Estimated by a model fitted to DFT

When tetragonal Nb4N5 (001) covered by fcc Pb (100) is calculated with surrogate r2SCAN+rVV10, the interface separation energy is 0.92 J/m2.

When tetragonal Sn (110) covered by TiSi2 (001) (Fddd) is calculated with surrogate r2SCAN+rVV10, the interface separation energy is 1.75 J/m2.

When P42/mnm CoGa3(001) on R-3m CuCrO2(1-102) is calculated with surrogate r2SCAN+rVV10 (remark: this method failed a lab check: work of separation), the interface separation energy is 1.53 J/m2.

We ran surrogate r2SCAN+rVV10 on cubic K2PdCl6 (111) covered by cubic Ge (111) and found that its interface separation energy is 0.98 J/m2.